Rough figures, taken from calculations and perturbed at random

Q: What does approximate hybrid DFT (HSE06) give for the Te-Bi pair (Te_Si–Bi_Si) in Si?
A: The binding energy of the complex for (Bi_Si-Te_Si)^× formed from Bi_Si^× + Te_Si^× (positive = bound) is 0.71 eV.

Task: estimate the approximate DFT (r2SCAN) result for P interstitial migration in SiO2 (P3221, #154) (α-quartz, singly positive) (remark: The lowest form's or the saddle's largest moves, in the smaller cell and then in HSE06, add up to over 0.8 Å, so HSE06's value is less sure).
Answer: E_mig along [0 0 1] 1.21 eV

Q: What does approximate hybrid DFT (HSE06) give for C on O's site next to C on O's site in monoclinic HfO2 (P21/c) (remark: C_O–C_O(+4) has rearranged away from the named sites; a level of C_O–C_O may be missing)?
A: The binding energy of the complex for (C_O-C_O)^•••• formed from C_O^• + C_O^••• (positive = bound) is 4.39 eV.

Task: estimate the approximate hybrid DFT (HSE06) result for Ta on Hf's site next to a vacancy of O in HfZrO4 (Pc) (an ordered alloy).
Answer: binding energy of the complex for (Ta_Hf-V_O)^• formed from Ta_Hf^• + V_O^× (positive = bound) 0.76 eV

Q: What does approximate hybrid DFT (HSE06) give for the vacancy-La pair (V_O–La_Al) in alpha-Al2O3 (R-3c, #167)?
A: The charge-state transition level (1−/0) referenced to the VBM is 6.83 eV.

Q: What does approximate DFT (r2SCAN) give for H interstitial migration in Si2N2O (Cmc21, #36) (orthorhombic, singly positive)?
A: The E_mig along [0 0 1] is 2 eV.

Q: What does approximate hybrid DFT (HSE06) give for a vacancy of O next to interstitial H in wurtzite ZnO (P63mc) (remark: the atom fills the vacancy)?
A: The binding energy of the complex for (V_O-H_i)^• formed from V_O^× + H_i^• (positive = bound) is 0.85 eV.

Task: estimate the approximate hybrid DFT (HSE06) result for the N-Al pair (N_B–Al_B) in hexagonal BN.
Answer: binding energy of the complex for (Al_B-N_B)^× formed from Al_B^× + N_B^× (positive = bound) 0.44 eV

Q: What does approximate hybrid DFT (HSE06) give for an Al vacancy (V_Al) in rhombohedral perovskite LaAlO3 (remark: the host may rearrange around v_Al(+1))?
A: The charge-state transition level (0/1+) referenced to the VBM is 0.61 eV.

Task: estimate the approximate hybrid DFT (HSE06) result for the vacancy-vacancy pair (V_Ge–V_Ge) in Ge.
Answer: binding energy of the complex for EF at the CBM (positive = bound) 0.32 eV

Q: What does approximate hybrid DFT (HSE06) give for a vacancy of Si next to a vacancy of Si in 4H-SiC (P63mc) (remark: v_Si–v_Si(-1) can rearrange into a lower defect; v_Si–v_Si(-2) can rearrange into a lower defect; the host may rearrange around v_Si–v_Si(-1))?
A: The charge-state transition level (2−/1−) referenced to the VBM is 1.98 eV.

Q: What does approximate hybrid DFT (HSE06) give for O on Se's site next to Re on W's site in 2H-WSe2 (P63/mmc)?
A: The charge-state transition level (1−/0) referenced to the VBM is 2.03 eV.